Task: estimate the ML-HSE result for chalcopyrite MgGeP2 (110) (from the bulk band edges).
Answer: ionisation energy 5.7 eV

Task: estimate the ML-HSE result for Fr1 La1 O2 (101) (I4_1/amd) (from the bulk band edges).
Answer: ionisation energy 3.7 eV